crystal & symmetry & method & result \\
\hline
In2SnBr6 & R3 & ML-r2SCAN+rVV10 & mean electron mass 0.77 m_e \\
Zr3NiBS4 & I422 & ML-HSE06 hybrid DFT & predicted band gap 0.00 eV \\
Ba2Mn2Sb2O & P63/mmc & ML-r2SCAN+rVV10 and PBEsol+U & static permittivity 16.5 \\
LaTi2Al2Mo8 & P21/m & ML-r2SCAN meta-GGA & plasma frequency 2.92 eV \\